## orthorhombic As6Au6Ca2Sr3Y [Fmmm]
ML-r²SCAN+rVV10 results
bulk modulus: 70 GPa

## hexagonal Pd7Ta [P-6m2]
ML-r²SCAN results
estimated band gap: 0.00 eV

## orthorhombic AgBe2GaS4 [Pmn21]
ML-r²SCAN+rVV10, averaged at 300 K results
mean hole mass: 1.04 mₑ

## Ir (110)/ML MoSSe (S side down) contact
ML-r²SCAN+rVV10 results
unrelaxed work of separation: 1.93 J/m²

## Rb6Ag4Sn5Br6F24 [Cc]
ML-r²SCAN+rVV10 results
hole mass: 9.8 m_e

## monoclinic Lu2O7Zr2 [C2/m], oxygen self-interstitial
ML-r²SCAN with HSE06 band edges results
remark: further charges may be stable
transition level above valence band (+1/0): 0.89 eV

## orthorhombic AlBCaO4 [Pnma]
ML-r²SCAN results
electron effective mass: 0.52 m_e

## R3m MoS2(0001) on C2/c Ta2O5(111)
ML-r²SCAN+rVV10 with HSE06 band edges results
valence offset (film less substrate): 2.19 eV

## hexagonal BiCr2In [P63/mmc]
ML-r²SCAN results
estimated band gap: 0.00 eV

## a-Se0.71Ga0.2Ge0.09
ML-r²SCAN with HSE06's shift results
remark: a learned potential made the glass; this method failed a lab check
estimated Tauc gap: 1.49 eV

## YRh2/AlAs (110) contact
ML-r²SCAN results
interface energy: 0.33 J/m²

## MgF2 [P42/mnm], F migration by the interstitial mechanism, charge: -1, path: the easiest
ML-r²SCAN on a learned potential's paths results
migration barrier: 0.01 eV

## Pb (111)/ML MoSi2N4 contact
ML-r²SCAN+rVV10 results
unrelaxed work of separation: 0.32 J/m²

## Mg0.3125Zn0.6875O/In0.125Al0.875N interface on a (0001) HgO substrate
ML-HSE06 + SOC results
remark: this method failed a lab check
electron barrier from the first layer into the second: 0.55 eV

## KSbO3/SrHfO3 on Sr0.5Ca0.5Zr0.25Ti0.75O3(001)
an ML model of a dielectric-dependent hybrid + SOC results
remark: this method failed a lab check
electron barrier from the first layer into the second: 3.95 eV

## CuAg6Sn [C2/m]
ML-r²SCAN results
formation energy: 0.06 eV/atom